| crystal | symmetry | theory | electron effective mass m* [m₀] |
|---|---|---|---|
| LiCrSb(SO4)2F2 | P1 | ML-r²SCAN+U | 6 |